Estimated by a model fitted to DFT

According to estimated r²SCAN+rVV10, F-43m ZnSe(100) on Fd-3m MgIn2S4(100) has a separation work of 1.37 J/m².
According to estimated r²SCAN+rVV10, cubic FeRh(100) grown on orthorhombic V₂MoO₈(010) (remark: this method failed a lab check: work of separation) has a separation work of 3.68 J/m².
According to estimated r²SCAN+rVV10, cubic HfN(100) grown on post-perovskite CaPtO₃(011) (remark: this method failed a lab check: work of separation) has a separation work of 4.17 J/m².
At the estimated r²SCAN+rVV10 level, orthorhombic LaRh(010) grown on L12 NbRh₃(110) shows a separation work of 3.31 J/m².
At the estimated r²SCAN+rVV10 level, rutile IrO₂(110) grown on tetragonal ZrS(001) shows a separation work of 2.82 J/m².
At the estimated r²SCAN+rVV10 level, orthorhombic IrSi(101) grown on monoclinic Y₂SiO₅(111̄) (remark: this method failed a lab check: work of separation) shows a separation work of 1.31 J/m².
According to estimated r²SCAN+rVV10, I4/mcm Cr5B3(101) on P4/mmm FeNi(001) has a separation work of 5.4 J/m².
At the estimated r²SCAN+rVV10 level, cubic ScF₃(110) grown on trigonal CaMg₂Bi₂(0001) shows a separation work of 0.61 J/m².
At the estimated r²SCAN+rVV10 level, trigonal V₆C₅(0001) grown on hexagonal Nb₅N₆(0001) shows a separation work of 2.85 J/m².
At the estimated r²SCAN+rVV10 level, C2/c Ta6S(001) on P-31m BaSb2O6(10-11) (remark: this method failed a lab check: work of separation) shows a separation work of 4.09 J/m².
According to estimated r²SCAN+rVV10, cubic InAs(111)A grown on rhombohedral GeSb₂Te₄(0001) has a separation work of 0.37 J/m².
According to estimated r²SCAN+rVV10, fluorite-type NiSi₂(111) grown on cubic NaCl(100) (remark: this method failed a lab check: work of separation) has a separation work of 0.28 J/m².